Estimates, from a fitted model

# ML-estimated C11 [gigapascals]; ML-estimated mean atomic volume [Å³]
Zr0.6Ti0.4N 512, 11.1
Mo3Sb6.01Te0.99 182, 22
Mn0.82Cu0.18Pt3 294, 14.7
Pb3CaSb2O9 136, 14.4
TmRh2Ge2 216, 17.0
Mn2.7722Cu0.177Al0.9088O0.142 168, 13.1
Cs2TeF6 27.3, 21
PrFeRh4 215, 16.5